ML estimates for real and hypothetical materials:

crystal  symmetry  functional  remark  result
silver mercury oxide (AgHgO2)  C2/m  ML-DFT (r2SCAN)  -  elastic constant (C11) 91 GPa
intermetallic ZrSn2Cu2In2  C2/m  ML-DFT (r2SCAN)  -  states at the Fermi level 0.364 per eV per atom
CaMg3Ag  P21/m  ML-DFT (r2SCAN)  -  absorption of a small sphere in water (400 to 700 nm) 18.6 μm²/μm³
amorphous Si86B14 oxynitride with 23% N  -  ML-r2SCAN+rVV10  a learned potential made the glass  mean bond length 1.624 Å
Sr3MgGe2O8  P-3m1  ML-DFT (r2SCAN)  -  mean sound speed 3.72 km/s
intermetallic PdIrBi  Cmcm  ML-DFT (r2SCAN)  -  mean interband ε2 from 800 to 2500 nm 41.8
tin telluride (SnTe3)  Cmcm  ML-r2SCAN+rVV10  -  density 6.53 g/cm³
PdTaF8  P-1  ML-r2SCAN+rVV10  -  density 5.62 g/cm³
Sm2In2GaBiB2O12  P2_1  ML-r2SCAN + spin-orbit coupling  4f levels left out  r2SCAN gap with the coupling 3.44 eV
Nd4V5Si4O22  P-1  ML-DFT (r2SCAN)  -  density 5.34 g/cm³
Na3Mn2Cr2Cu3O16  Cc  ML-DFT (r2SCAN)  -  Debye temperature of the mean phonon frequency 717 K
cesium strontium mercury fluoride (Cs4SrHg3F12)  R-3  ML-r2SCAN + spin-orbit coupling  -  conduction spin splitting 0.0 meV
RbH2PO4  P2_1  ML-DFT (r2SCAN)  -  size of hydrostatic d 3.01 pC/N
intermetallic La2ScAg9  P4/mmm  ML-DFT (r2SCAN)  -  resistivity times mean free path 17.2 ×10⁻¹⁶ Ω m²
yttrium telluride (Y8Te9)  R-3m  ML-r2SCAN+rVV10  -  vibrational free energy (100 K) 13.1 meV/atom
thallium silver cobalt chloride (TlAgCo2Cl6)  C2/c  ML-r2SCAN+rVV10  -  distance to the next valence band of its spin 0.005 eV
Ni2RuRh2  P-3m1  ML-DFT (r2SCAN)  -  reflectance (550 nm) 76.8 %
intermetallic Pd3AgTa  Pm-3m  ML-DFT (r2SCAN)  -  reflectance (550 nm) 55.8 %
Tl6Pb3SeI8Br2  P2_1/c  ML-r2SCAN+rVV10 shifted to the HSE06 gap  -  direct absorption at 589 nm 0.0 per μm
intermetallic IrPtZnAl  Amm2  ML-DFT (r2SCAN)  -  volume 14.0 Å³/atom
Al3CrCoCl6F8  C2/m  ML-r2SCAN+U+rVV10  -  electron density of states mass 16.6 m_e
cesium rubidium silver hydride (Cs3RbAg2H6)  P-3m1  ML-r2SCAN + spin-orbit coupling  -  r2SCAN gap with the coupling 2.43 eV
Mg5Sc  Pmma  ML-DFT (r2SCAN)  -  net magnetic moment 0.001 μB/atom
Rb2Yb2SbP  P4mm  ML-r2SCAN+rVV10 and r2SCAN  -  electron Frohlich coupling 1.25